# Approximate values from a learned model for real and hypothetical materials (not calculations)

- two-layer SiP slab: ML-r2SCAN+rVV10 (remark: this method failed a lab check) separation energy per unit area 0.25 J/m^2